Values estimated by a neural network for possibly hypothetical materials.

Ca2Al2O5 in Ima2, Te on O's site, in the growth that favours it most | ML-r2SCAN with HSE06 band edges (remark: further charges may be stable) | formation energy with Fermi level in mid gap 3.7 eV